Calculated results with some random noise added

Niobium substituting for hafnium beside carbon at an oxygen site in monoclinic HfO2 was studied in approximate HSE06, where its transition level below conduction band (-2/-3) equals 0.47 eV.